Properties predicted by machine learning for known or invented materials.

ML-r2SCAN run on NbPd₃ (Pm-3m) finished: intraband plasma frequency = 4.37 eV